ML-HSE06 + spin-orbit coupling gives the Cd0.9375Zn0.0625Te/CdTe heterojunction, (001) orientation, at the in-plane lattice constant of Hg0.625Mg0.375Te (remark: this method failed a lab check) a valence-band offset (first layer minus the second layer) of -0.01 eV.